Rough figures, taken from calculations and perturbed at random.

As for the S-H pair (S$_{\mathrm{O}}$–H$_{\mathrm{i}}$) in baddeleyite-type hafnium oxide (remark: S_O–H_i(+5) may not be converged; a level of S_O–H_i may be missing), the metastable (+5/+4) thermodynamic transition level below the conduction band edge with approximate DFT-HSE06 comes out at 3.46 eV.
In the case of diffusion of the Ta$_{\mathrm{Nb}}$-Va$_{\mathrm{Nb}}$ complex in niobium, the highest TS energy among impurity hops from approximate DFT-r2SCAN is about 0.38 eV.
The approximate DFT-r2SCAN number for the ΔG$_{seg}$ (bulk → GB) of Sn in Co at 400 K is -0.92 eV.
According to approximate r²SCAN+rVV10 with HSE06 band edges, the band offset VBM(MoSi$_2$N$_4$) − VBM(SnSe$_2$) for monolayer SnSe$_2$ stacked on monolayer MoSi$_2$N$_4$ (remark: this method failed a lab check: barrier for holes) equals about 0.63 eV.
The short answer is that the approximate DFT-HSE06 relative energy (As site in bulk-like Al$_{0.25}$Ga$_{0.75}$As vs. main interface site) for P in place of As at the interface of Al0.25Ga0.75As on GaAs(001) (1.56×10¹⁴ per cm²) is about 0.00 eV.
Within the approximate r²SCAN (VASP, relaxed) approximation, the segregation energy with respect to a bulk site for Al in a void on the film side of the a-Ti$_{0.50}$Si$_{0.50}$/Si interface (wide sample 3, site 1, coordinated by 2 Ti and 6 Si) takes the value about -0.43 eV.
Within approximate DFT-r2SCAN, the upper bound on the 3D migration barrier for N$_{\mathrm{i}}$ migration in monoclinic zirconia (q=-3) (remark: The r2SCAN search in 96 sites also met a path whose top is at only about 1.2 eV) comes to about 2.63 eV.
Method: approximate PBE0; property: pair binding energy (> 0 is attractive) for Al$_{\mathrm{Si}}^{0}$ + K$_{\mathrm{i}}^{+1}$ → (Al$_{\mathrm{Si}}$–K$_{\mathrm{i}}$)$^{+1}$; structure: the Al-K pair (Al$_{\mathrm{Si}}$–K$_{\mathrm{i}}$) in α-quartz silica (P3$_2$21); value: about 0.61 eV.
For reference, the approximate DFT-HSE06 pair binding energy (> 0 is attractive) for Na$_{\mathrm{Zn}}^{-1}$ + Va$_{\mathrm{Zn}}^{0}$ → (Na$_{\mathrm{Zn}}$–Va$_{\mathrm{Zn}}$)$^{-1}$ for Na on Zn's site next to a vacancy of Zn in zinc-blende ZnS (F-43m) (remark: Na_Zn–v_Zn can rearrange into a lower defect) is about 1.2 eV.
With approximate r²SCAN+rVV10 with HSE06 band edges, the band offset CBM(phosphorene) − CBM(PdSe$_2$) for monolayer phosphorene stacked on monolayer PdSe$_2$ is 0.13 eV.
Approximate DFT-HSE06 | P on Si's site next to Ti on Si's site in beta-Si3N4 (P63/m) | (+1/0) thermodynamic transition level below the conduction band edge | about 2.82 eV
The pair binding energy (> 0 is attractive) for Y$_{\mathrm{Al}}^{+1}$ + Y$_{\mathrm{Al}}^{+1}$ → (Y$_{\mathrm{Al}}$–Y$_{\mathrm{Al}}$)$^{+2}$ that approximate PBE0 assigns to the Y-Y pair (Y$_{\mathrm{Al}}$–Y$_{\mathrm{Al}}$) in α-alumina (R$\bar{3}$c) is about 0.6 eV.
In this work, the metastable (-1/-2) thermodynamic transition level above the valence band edge for the Ge-Ge pair (Ge$_{\mathrm{Al}}$–Ge$_{\mathrm{Al}}$) in sapphire (alumina) at the approximate DFT-HSE06 level is about 5.74 eV.
At the approximate DFT-r2SCAN level, the binding energy of the solute-vacancy pair (positive when bound) for vacancy-mediated vanadium diffusion on the Cu sublattice in copper is 0.07 eV.
Approximate DFT-HSE06 puts the pair binding energy (> 0 is attractive) for neutral pair from neutral constituents for Ga on Zr's site next to N on O's site in monoclinic ZrO2 (P21/c) at 2.53 eV.
For the (+4/+3) thermodynamic transition level above the valence band edge for the N-Zn pair (N$_{\mathrm{O}}$–Zn$_{\mathrm{Ga}}$) in IGZO (P2/m, an ordered alloy) (remark: the host may rearrange around N_O–Zn_Ga(+4); N_O–Zn_Ga(+4) may not be converged; N_O–Zn_Ga(+3) may not be converged), the approximate DFT-r2SCAN value is -0.7 eV.
